However they are worded, all statements below give machine-learned estimates of the named method's results, not calculations or measurements. Some random noise has been added.

Note on an interface holding an amount of chromium equivalent to 1/3 ML between Ni (001) and YF₃ (111) (remark: not checked against measurements): relaxed separation work (lower of the values for leaving the impurity on the film or on the substrate) with estimated r²SCAN is about 1.0 J m-2.
The estimated r2SCAN+rVV10 functional places the relaxed adhesion energy (work per area to split the interface, minimized over which surface keeps the impurity) for CuPd (110) on WO₂ (100) with an amount of zirconium equivalent to 0.33 ML trapped beneath the film (remark: this method has passed no lab check, and failed one on pairs that react) at 2.96 J m-2.
Estimated interfacial work of separation for B-terminated MoB₂ (0001) covered first with a sheet density of 9.9e14 boron atoms per cm² and then with Na (110) (remark: not checked against measurements) (estimated r²SCAN): 1.23 J m-2.
Applied to Cu (001) deposited over nitrogen at 6.6 atoms per nm² on CaF₂ (111) (remark: not checked against measurements), estimated r²SCAN gives the work of separation (relaxed, with the impurity staying on whichever surface gives the lower energy) as about 0.33 J m-2.
